Estimates, from a fitted model

Columns: ML-estimated bandgap [eV]; ML-estimated dielectric constant; ML-estimated formation enthalpy [eV/atom]; ML-estimated mean atomic volume [Å³]; ML-estimated bulk modulus K [GPa]
Cs2Pr2Te2O9: 3.4, 15.7, -2.3, 16.91, 80
Tl0.4In0.8Sn0.6Se2: 1.2, 43.9, -0.53, 27.5, 33.1
Ho0.7Er0.3H3O3: 5.6, 12.6, -2.1, 8.71, 75
Ti9MnO20: 2.9, 52, -3.1, 10.76, 202
Yb2Tl2BP5S16: 2.2, 10.8, -0.78, 23.5, 25.3
TiIr0.25Rh0.75Sb: 1.5, 24.2, -0.9, 18.70, 142
K2HgSe2(H2O)2 [#66]: 2.5, 9.2, -0.9, 18.10, 18.7
Sc2In0.6Pb0.4S4: 1.8, 20.6, -1.7, 21.6, 75
In0.96Ga0.04Te: 0.45, 27.3, -0.38, 30.9, 28.5
Sm3Ge1.96Si0.04ClO8: 4.9, 12.3, -3.0, 14.71, 116
Ba2Sb2Se3O2: 1.7, 34.9, -1.7, 26.2, 35.5
CdCr1.85Mn0.15Se4: 1.2, 11.9, -0.73, 22.3, 79
GeAl: 0.75, 27.0, -0.05, 20.3, 69
LaSClO3: 6.2, 10.2, -2.5, 16.72, 55
Tl0.5In0.5N: 0.66, 16.6, 0.27, 15.98, 118
KSb(SeO4)2: 4.0, 9.6, -1.3, 15.47, 25.8
Ge0.85Sn0.15Se: 1.0, 31.9, -0.30, 24.0, 33.7
Ba0.3Sr0.7CuSF: 3.1, 11.8, -2.3, 17.71, 70
ZnIn2Se3.9S0.1: 1.9, 10.4, -0.72, 26.7, 38.1
CeGaS3: 2.0, 15.4, -1.7, 22.4, 64
Sm4Bi2O9 [#55]: 2.9, 23.1, -2.9, 15.78, 92
Ge5Se8: 2.0, 10.4, -0.33, 26.6, 19.4
La0.95Y0.05H3: 2.0, 25.2, -0.61, 11.09, 69
Sb2Se1.88S1.12: 1.3, 87, -0.27, 26.1, 29.6
Zn0.84Hg0.02Be0.02Mg0.12Se [F-43m]: 2.6, 9.2, -0.9, 23.0, 63
PbClPO2: 3.8, 20.3, -1.7, 17.83, 43.0
ScTlS1.59Se0.41: 1.4, 30.8, -1.5, 23.5, 53
K3Sb2I9: 2.0, 15.3, -0.9, 43.7, 12.6
Cs0.8K0.2Ag5Se3: 0.8, 14.7, -0.39, 24.3, 38.4
CdSn0.3Si0.7As2: 1.1, 14.3, -0.18, 24.7, 70
TeS3: 2.0, 11.7, 0.00, 25.9, 14.3
Cs3Bi0.9Sb1.1Br9: 2.4, 13.6, -1.3, 38.5, 14.0